* rhombohedral SrCN₂(011̄2) grown on rhombohedral MoS₂(0001): ML-r²SCAN+rVV10 (remark: this method failed a lab check) ideal work of separation (W_sep) 0.34 J m⁻²